# Predictions of a model fitted to DFT

We ran ML-DFT (r2SCAN) on orthorhombic LaIrCu4 (Cmmm) and found that its formation energy from the elements is -0.29 eV/atom.
When triclinic C3H7ClN8 (P-1) is calculated with ML-r2SCAN+rVV10, the formation energy from the elements is -0.04 eV/atom.
When orthorhombic BaNb3GeC2 (Cmcm) is calculated with ML-DFT (r2SCAN), the formation energy from the elements is -0.46 eV/atom.
We ran ML-r2SCAN+U on SrMnSiO5 (P-3m1) and found that its formation energy from the elements is -2.75 eV/atom.